Estimates, from a fitted model

# ML-estimated static dielectric constant
Ca(AsF6)2 (calcium hexafluoroarsenate): 4.52
InAsO4 (indium orthoarsenate) (C2/c): 8.8
Sr5Ta1.3Nb2.7O15: 37.7
TaHfEuO6: 24.9
RbTa(PO4)2: 11.9
Fe3LaCa4O10: 21.2
Rh2AgCaBrO7: 10.1
Ge0.8973Si0.0997Se: 18.7
Pnma BaCdV2O7: 11.0
I4_1/a BaMgMo2O8: 8.6
B3Co2ErCu6O14: 10.2
P2_1/c NaP2HO6: 5.3
AgTa2YO7: 42.9
Pnma KH4AuBr4O2: 6.2
LaSr4B3O10: 11.2
Sr3YP3SO15: 9.1
ZnSiSeO5: 7.5
Ag3PS3: 14.7
Cu2K3SbO6: 9.3
Pbcn Ti0.25Zn0.15Ni0.1Nb0.25V0.25O2: 20.6
SbBr5: 6.0
Sr3Nb2PdO9: 30.9
Zn2Ta3Gd3O14: 21.5
Ga2Ti3P2Se2O16: 12.5
Ag3KH4: 10.6
ZnTa2Gd2Ge2O13: 18.4
Ba1.4Sr0.6CoGe2O7: 9.5
Sr2MgBr2Se2: 10.0
YbCs3Cl6: 6.6
NbS0.6O1.4F: 30.4
VMgNaO4: 8.0
LiSnO5P: 9.1